Learned estimates of DFT results for real and hypothetical materials (not first-principles results).

ML-r2SCAN run on SrZn2Al8 (C2/m) finished: λ at the reflectance dip = 653 nm
ML-r2SCAN run on Ga3MgTa5 (Pmm2) finished: resistivity–mean free path product along the worst axis = 32.0 ×10⁻¹⁶ Ω m²
ML-r2SCAN run on Ba10SrZr3F34 (P-1), at 300 K finished: heat-capacity-weighted anharmonic linewidth-to-frequency ratio in percent = 5.31
ML-r2SCAN run on Ba12InTi6 (Im-3) finished: D(EF) = 0.89 per eV per atom
ML-r2SCAN run on Al3Co3Nb2Ru16Sc18 (Amm2) finished: electronic density of states N(EF) with SO coupling = 0.527 per eV per atom
ML-r2SCAN run on Ba2Ga4IrZn3 (I-4m2) finished: reflectance at 450 nm = 50.0 %
ML-r2SCAN run on Au5NiPd14Sc2Se4 (I4/mmm) finished: reflectance at 633 nm = 58.6 %
ML-r2SCAN run on SrMgCr(PO4)2 (P4/mmm), at 300 K finished: κL at 100 nm grain size = 1.85 W/m-K